# Output of a DFT surrogate for possibly hypothetical materials

KPSNO2F5 (No. 2) by ML-HSE06 -> predicted electronic band gap 5.89 eV
HoN (100) [Fm-3m] grown on MgGeO3 (110) [C2/c] by ML-r²SCAN+rVV10 with HSE06 band edges (remark: 4f levels left out) -> valence-band edge of the film above that of the substrate 3.75 eV